Surrogate-model predictions

With ML-estimated HSE06, we obtain for Ta on Mo's site next to Ta on Mo's site in 2H-MoS2 (P63/mmc) a binding energy (positive if they attract) (Ta_Mo(-1) + Ta_Mo(-1) + h⁺ → Ta_Mo–Ta_Mo(-1)) of -0.18 eV.
With ML-r²SCAN, we obtain for $\mathrm{V_{O}}$-mediated $\mathrm{Br_{O}}$ diffusion in hexagonal La$_{2}$O$_{3}$ (P-3m1) (1+ charge state) a migration barrier of 2.71 eV.
Calculations on the Ni–C complex ($\mathrm{Ni_{i}}$–$\mathrm{C_{i}}$) in diamond (C) with estimated HSE06 (remark: shallow levels aren't counted) yield a transition level above valence band (+1/0) of 1.77 eV.
Calculations on a vacancy of N next to interstitial vanadium (V, which isn't a vacancy) in wurtzite GaN (P63mc) with ML-estimated HSE06 (remark: shallow levels aren't counted) yield a transition level above valence band (+2/+1) of 2.01 eV.
With ML-r²SCAN, we obtain for $\mathrm{Nb_{i}}$ migration in tetragonal SnO (P4/nmm) (2+ charge state) a migration barrier of 1.07 eV.
With surrogate HSE06, we obtain for the Li–Ga complex ($\mathrm{Li_{Ge}}$–$\mathrm{Ga_{Ge}}$) in rutile GeO$_{2}$ (P4$_{2}$/mnm) a binding energy (positive if they attract) (between neutral defects) of 1.06 eV.
Calculations on the Fe–Ca complex ($\mathrm{Fe_{i}}$–$\mathrm{Ca_{Al}}$) in corundum (Al$_{2}$O$_{3}$) with surrogate HSE06 yield a binding energy (positive if they attract) (Ca_Al(-1) + Fe_i(+3) → Ca_Al–Fe_i(+2)) of 1.74 eV.
Calculations on $\mathrm{V_{Te}}$-mediated $\mathrm{I_{Te}}$ diffusion in zinc-blende CdTe (F-43m) (1+ charge state) with ML-HSE06 yield a migration barrier of 1.74 eV.
Calculations on B migration by the interstitial mechanism in Nb (Im-3m) (bcc) with ML-predicted r²SCAN yield a migration barrier of 0.91 eV.
Calculations on the Zr–Nb complex ($\mathrm{Zr_{Y}}$–$\mathrm{Nb_{Y}}$) in cubic Y$_{2}$O$_{3}$ (Ia-3) with ML-predicted HSE06 yield a binding energy (positive if they attract) (Fermi level at the conduction band's bottom) of 0.33 eV.
With estimated HSE06, we obtain for B on Be's site next to Si on Be's site in wurtzite BeO (P63mc) a binding energy (positive if they attract) (B_Be(-3) + Si_Be(-2) → B_Be–Si_Be(-5)) of 0.56 eV.
With ML-estimated HSE06, we obtain for the Zn–Si complex ($\mathrm{Zn_{Sc}}$–$\mathrm{Si_{Sc}}$) in cubic Sc$_{2}$O$_{3}$ (Ia-3) (remark: shallow levels aren't counted) a transition level above valence band (+1/0) of 0.99 eV.
With ML-estimated HSE06, we obtain for Ga on Si's site next to Te on O's site in HfSiO4 (I41/amd) a binding energy (positive if they attract) (Fermi level at the conduction band's bottom) of 0.24 eV.
With surrogate HSE06, we obtain for the Si–Lu complex ($\mathrm{Si_{Al}}$–$\mathrm{Lu_{La}}$) in rhombohedral AlLaO$_{3}$ (R-3c) a binding energy (positive if they attract) (Fermi level at the conduction band's bottom) of 0.02 eV.
Calculations on the W–Ag complex ($\mathrm{W_{Zr}}$–$\mathrm{Ag_{Zr}}$) in monoclinic ZrO$_{2}$ with ML-HSE06 (remark: shallow levels aren't counted) yield a transition level above valence band (-1/-2) of 3.6 eV.
With surrogate HSE06, we obtain for the N–S complex ($\mathrm{N_{i}}$–$\mathrm{S_{P}}$) in zinc-blende InP a binding energy (positive if they attract) (Fermi level at mid-gap) of 0.42 eV.
Calculations on the Mn–Fe complex ($\mathrm{Mn_{Ga}}$–$\mathrm{Fe_{Ga}}$) in beta-Ga$_{2}$O$_{3}$ (C2/m) with ML-estimated HSE06 (remark: shallow levels aren't counted) yield a transition level above valence band (0/-1) of 2.72 eV.
With ML-predicted HSE06, we obtain for the Mn–N complex ($\mathrm{Mn_{i}}$–$\mathrm{N_{Al}}$) in wurtzite AlN (remark: shallow levels aren't counted) a transition level above valence band (+1/0) of 2.39 eV.
Calculations on the vacancy–Se complex ($\mathrm{V_{As}}$–$\mathrm{Se_{As}}$) in cubic BAs (F-43m) with ML-estimated HSE06 yield a binding energy (positive if they attract) (Se_As(+1) + v_As(+1) → Se_As–v_As(+2)) of -0.26 eV.
Calculations on the N–Ta complex ($\mathrm{N_{i}}$–$\mathrm{Ta_{Sn}}$) in rutile SnO$_{2}$ with ML-estimated HSE06 (remark: shallow levels aren't counted) yield a transition level above valence band (+2/+1) of 1.48 eV.
Calculations on the Ni–Sr complex ($\mathrm{Ni_{i}}$–$\mathrm{Sr_{Hf}}$) in ferroelectric orthorhombic HfO$_{2}$ with ML-estimated HSE06 yield a binding energy (positive if they attract) (Sr_Hf(-2) + Ni_i(-1) → Sr_Hf–Ni_i(-3)) of 0.16 eV.
Calculations on interstitial F next to interstitial Mn in diamond cubic Si (Fd-3m) with surrogate HSE06 (remark: shallow levels aren't counted) yield a transition level above valence band (+2/+1) of 0.09 eV.
With ML-estimated HSE06, we obtain for Ag on Ga's site next to interstitial H in InGaZnO4 (P2/m) (an ordered alloy) a binding energy (positive if they attract) (Ag_Ga(0) + H_i(+1) → Ag_Ga–H_i(+1)) of 0.51 eV.
With estimated HSE06, we obtain for the Ni–I complex ($\mathrm{Ni_{i}}$–$\mathrm{I_{N}}$) in h-BN (P6$_{3}$/mmc) a binding energy (positive if they attract) (I_N(+2) + Ni_i(0) → I_N–Ni_i(+2)) of 0.74 eV.
Calculations on $\mathrm{V_{Mg}}$-mediated $\mathrm{B_{Mg}}$ diffusion in rock-salt MgO (Fm-3m) (1- charge state) with ML-HSE06 yield a migration barrier of 2.15 eV.
With ML-estimated HSE06, we obtain for the O–Ga complex ($\mathrm{O_{Si}}$–$\mathrm{Ga_{Ge}}$) in zinc-blende Si$_{0.5}$Ge$_{0.5}$ (F-43m) (ordered mixed crystal) (remark: shallow levels aren't counted) a transition level above valence band (0/-1) of 0.76 eV.
With estimated HSE06, we obtain for the Ni–F complex ($\mathrm{Ni_{i}}$–$\mathrm{F_{i}}$) in 4H-SiC (P6$_{3}$mc) (remark: shallow levels aren't counted) a transition level above valence band (+2/+1) of 0.26 eV.
Calculations on the F–Cl complex ($\mathrm{F_{As}}$–$\mathrm{Cl_{As}}$) in cubic GaAs with ML-estimated HSE06 (remark: shallow levels aren't counted) yield a transition level below conduction band (+4/+2) of 1.31 eV.
Calculations on the Cu–Si complex ($\mathrm{Cu_{i}}$–$\mathrm{Si_{Ge}}$) in Ge-I with estimated HSE06 yield a binding energy (positive if they attract) (Si_Ge(0) + Cu_i(+1) → Si_Ge–Cu_i(+1)) of 0.04 eV.
With ML-r²SCAN, we obtain for $\mathrm{Pt_{i}}$ migration in zinc-blende ZnTe (F-43m) (neutral charge state) a migration barrier of 0.55 eV.
Calculations on the Mn–Ge complex ($\mathrm{Mn_{i}}$–$\mathrm{Ge_{In}}$) in c-In$_{2}$O$_{3}$ with ML-HSE06 (remark: shallow levels aren't counted) yield a transition level above valence band (+3/+2) of 1.62 eV.
With ML-predicted HSE06, we obtain for the Co–Na complex ($\mathrm{Co_{i}}$–$\mathrm{Na_{Sr}}$) in tetragonal TiSrO$_{3}$ a binding energy (positive if they attract) (Na_Sr(-1) + Co_i(+2) → Na_Sr–Co_i(+1)) of 0.34 eV.